Learned estimates of DFT results

When cubic Rb2MnGeCl6 (space group Fm-3m, cubic) is calculated with ML-r2SCAN+U+rVV10 shifted to the HSE06 gap, the photon energy at which the direct absorption coefficient reaches 1 μm⁻¹ is 3.82 eV.

When monoclinic Na14Zr8Ti7O37 (space group C2/m, monoclinic) is calculated with ML-r2SCAN shifted to the HSE06 gap, the photon energy at which the direct absorption coefficient reaches 1 μm⁻¹ is 4.87 eV.

When monoclinic As2TeSeBr2 (space group Pm, monoclinic) is calculated with ML-r2SCAN+rVV10 shifted to the HSE06 gap, the photon energy at which the direct absorption coefficient reaches 1 μm⁻¹ is 1.73 eV.

We ran ML-r2SCAN+rVV10 shifted to the HSE06 gap on monoclinic Rb5KI6 (space group C2/m, monoclinic) and found that its photon energy at which the direct absorption coefficient reaches 1 μm⁻¹ is 4.92 eV.

When Zr6Ga6Sb3RuPt6 (space group I-42d) is calculated with ML-r2SCAN shifted to the HSE06 gap, the photon energy at which the direct absorption coefficient reaches 1 μm⁻¹ is 1.44 eV.

When tetragonal Sr4FeSe5 (space group I4, tetragonal) is calculated with ML-r2SCAN+rVV10 shifted to the HSE06 gap, the photon energy at which the direct absorption coefficient reaches 1 μm⁻¹ is 2.85 eV.

When orthorhombic Na9SnHgSb5 (space group Fddd, orthorhombic) is calculated with ML-r2SCAN+rVV10 shifted to the HSE06 gap, the photon energy at which the direct absorption coefficient reaches 1 μm⁻¹ is 0.96 eV.

When Cs3U2O6(PO4) (space group C2/c) is calculated with ML-r2SCAN shifted to the HSE06 gap, the photon energy at which the direct absorption coefficient reaches 1 μm⁻¹ is 4.42 eV.

When cubic Rb2NaAcF6 (space group Fm-3m, cubic) is calculated with ML-r2SCAN shifted to the HSE06 gap, the photon energy at which the direct absorption coefficient reaches 1 μm⁻¹ is 8.35 eV.

We ran ML-r2SCAN shifted to the HSE06 gap on monoclinic Ag2CaCeS4 (space group P2/m, monoclinic) and found that its photon energy at which the direct absorption coefficient reaches 1 μm⁻¹ is 1.67 eV.

We ran ML-r2SCAN shifted to the HSE06 gap on hexagonal La7YGa8O24 (space group P6_3cm, hexagonal) and found that its photon energy at which the direct absorption coefficient reaches 1 μm⁻¹ is 5.32 eV.

We ran ML-r2SCAN shifted to the HSE06 gap + SOC on tetragonal CsPb2F5 (space group I4/mcm, tetragonal) and found that its photon energy at which the direct absorption coefficient reaches 1 μm⁻¹ is 4.99 eV.

When triclinic CuV2F12 (space group P-1, triclinic) is calculated with ML-r2SCAN+rVV10 shifted to the HSE06 gap, the photon energy at which the direct absorption coefficient reaches 1 μm⁻¹ is 3.59 eV.

We ran ML-r2SCAN+rVV10 shifted to the HSE06 gap on monoclinic C12H11ZnN9O3 (space group C2, monoclinic) and found that its photon energy at which the direct absorption coefficient reaches 1 μm⁻¹ is 4.59 eV.

When monoclinic Ge2NHF4 (space group P2_1/c, monoclinic) is calculated with ML-r2SCAN+rVV10 shifted to the HSE06 gap, the photon energy at which the direct absorption coefficient reaches 1 μm⁻¹ is 6.03 eV.

We ran ML-r2SCAN shifted to the HSE06 gap on orthorhombic K2BC3N3 (space group Fdd2, orthorhombic) and found that its photon energy at which the direct absorption coefficient reaches 1 μm⁻¹ is 3.28 eV.